Estimates, from a fitted model

For each compound: ML-estimated Young's modulus E [GPa]; ML-estimated total thermal conductivity [W/mK]; ML-estimated volume per atom [Å³]; ML-estimated Debye temperature [K]
Ta<sub>0.45</sub>V<sub>0.55</sub>C: 495 26.3 10.06 707
HfCO<sub>4</sub>: 213 8.7 10.17 529
Se<sub>0.01</sub>Pt<sub>0.99</sub>: 157 53 15.12 231
Ho<sub>4</sub>O<sub>9</sub>Sr<sub>3</sub>: 156 2.10 15.55 385
Ce3Zr2V2N: 84 2.12 22.0 217
Cs<sub>2</sub>SiSeO<sub>5</sub>: 37.7 1.11 19.40 229
MoTaZrYC<sub>4</sub>: 376 12.5 12.37 586
Bi<sub>2</sub>Te<sub>1.33</sub>S<sub>1.67</sub>: 48.3 0.90 29.3 177
Ag<sub>2</sub>Cu: 95 334 15.32 251
Cr4Ge5Hf2: 196 3.13 14.94 397
Ti3Si0.14Ge0.86C2: 319 34.8 12.22 729
Ta<sub>0.4</sub>Pd<sub>2.6</sub>: 213 36.2 14.79 311
In<sub>7</sub>V<sub>4</sub>Sc<sub>6</sub>N<sub>3</sub>: 165 5.1 17.17 354
Ta<sub>0.8</sub>Nb<sub>0.2</sub>B<sub>2</sub>: 544 66 8.88 670
TbY2Fe6Ge6C3: 185 2.85 14.24 407
TaZrHfLuC<sub>4</sub>: 386 21.8 12.74 535
SrC<sub>6</sub>O<sub>10</sub>: 28.6 2.63 13.53 297
WSr<sub>3</sub>N<sub>4</sub>: 84 2.85 18.46 294
La2AlNi2: 70 11.2 21.3 236
In<sub>3</sub>Co<sub>2</sub>Fe: 134 11.7 16.34 286
V<sub>4</sub>HfAs<sub>2</sub>: 203 4.80 15.02 392
V<sub>4</sub>Y: 74 9.3 17.12 263
Si<sub>2</sub>Cl<sub>1.8</sub>F<sub>0.2</sub>O<sub>3</sub>: 32.9 2.41 19.48 304
Hf<sub>2</sub>Yb<sub>2</sub>O<sub>7</sub>: 253 2.67 12.49 449
TbI: 50.1 1.44 31.1 172
Ta2Se3O14: 75 3.99 14.03 303
Zr2Nb3B2N3: 414 26.9 11.74 592
Cr2IrC: 328 18.0 10.80 459
AlGaSc<sub>2</sub>: 114 23.1 19.57 391
Ga<sub>0.14</sub>In<sub>0.86</sub>Fe<sub>3</sub>N: 232 5.8 11.78 420
Cu<sub>2</sub>AlMn<sub>2</sub>: 134 22.4 13.74 363
BiLa<sub>2</sub>: 69 4.36 33.5 181